Values estimated by a neural network for possibly hypothetical materials (not simulated directly).

When an AgSi electrode on HfO<sub>2</sub> is calculated with ML-r²SCAN (remark: a learned potential made the glass; this method failed a lab check), the effective work function is 3.9 eV.
When LiSiTe3 (P-31m) is calculated with ML-HSE06+D3, the formation energy is -0.3 eV/atom.
When K(110) deposited on InF<sub>3</sub>(0001) is calculated with ML-r2SCAN+rVV10 with HSE06 band edges (remark: this method failed a lab check), the electron barrier is -0.1 eV.
When V<sub>O</sub> in tetragonal BiOCl (#129) (at the chemical potential limit most favorable to the defect) is calculated with ML-r2SCAN+rVV10 with HSE06 band edges (remark: further charges may be stable), the formation energy with Fermi level in mid gap is -0.1 eV.
When amorphous Ge25S22Si14Se39 is calculated with ML-r2SCAN+D3 (remark: a learned potential made the glass), the formation energy is -0.3 eV/atom.
When tetragonal ScGaMo<sub>3</sub>O<sub>12</sub> (#82) is calculated with ML-HSE, the estimated band gap is 4.9 eV.
We ran ML-r2SCAN+rVV10 with HSE06 band edges on a NiSi<sub>2</sub>(111) contact to monolayer MoSe<sub>2</sub> (remark: this method failed a lab check) and found that its electron barrier is 0.7 eV.
We ran ML-r2SCAN+rVV10 on a (011)-oriented surface of orthorhombic In<sub>9</sub>Co<sub>2</sub>Rh<sub>4</sub> (#22) and found that its work function is 4.3 eV.
When Bi1 Ir2 Ni2 Pd7 Pt2 (I-4) is calculated with ML-r²SCAN, the shear modulus is 64 GPa.
We ran ML-r²SCAN on orthorhombic AlGaAsPO<sub>8</sub> (#65) (calculated at 300 K) and found that its isotopically pure lattice thermal conductivity is 24 W/(m K).
We ran ML-r²SCAN on amorphous W<sub>55</sub>Pt<sub>15</sub>P<sub>30</sub> alloy (at.%) (remark: a learned potential made the glass; the modulus is about 15% above a fully relaxed glass's) and found that its Young's modulus is 189 GPa.
When orthorhombic Sc<sub>3</sub>IrCu<sub>2</sub> (#65) is calculated with ML-r²SCAN, the plasma frequency is 4.4 eV.
We ran ML-RPBE on the (100) surface of CoAs3 (Im-3) and found that its adsorption energy of H by RPBE is -0.2 eV.
When two-layer NbPdTe<sub>5</sub> is calculated with ML-r2SCAN+rVV10 (remark: this method failed a lab check), the work of separation is 0.36 J/m².
We ran ML-r2SCAN+rVV10 with HSE06 band edges on the NaBr(110)/SiC(100) (F-43m) interface and found that its valence offset (film less substrate) is -2.5 eV.
When the interface between Cu(001) and C49-structured HfSi<sub>2</sub>(111) is calculated with ML-r2SCAN+rVV10 (remark: this method failed a lab check), the work of separation is 2.9 J/m².